| Compound | Space group | Method | Result |
|---|---|---|---|
| InHfTaO6 | P-31c, No. 163 | ML-HSE06 | electronic part of the relative permittivity (ε_el) 4.26 |
| Cd2C3 | R-3, No. 148 | ML-HSE06 | electronic part of the relative permittivity (ε_el) 6.70 |
| CdBaO2 | Pmn21, No. 31 | ML-HSE06 | electronic part of the relative permittivity (ε_el) 4.09 |
| LiNbO2F2 | Pc, No. 7 | ML-HSE06 | electronic part of the relative permittivity (ε_el) 3.34 |
| Ca4Mg2Sn3Ge6O24 | P21/m, No. 11 | ML-HSE06 | electronic part of the relative permittivity (ε_el) 3.10 |
| CsAlTiO4 | F-43m, No. 216 | ML-HSE06 | electronic part of the relative permittivity (ε_el) 2.69 |
| La2MgO2Se2 | Ibam | ML-r²SCAN | electronic dielectric permittivity ε_el (r2SCAN meta-GGA) 5.42 |
| Sr2Hf7O16 | R-3, No. 148 | ML-HSE06 | electronic part of the relative permittivity (ε_el) 4.01 |